Neural-network predictions for known or invented materials:

ML-r²SCAN+rVV10 predicts that LaY$_3$S$_6$ (R$\bar{3}$, #148) (at 300 K) has an isotopically pure lattice thermal conductivity of 3.5 W/(m K).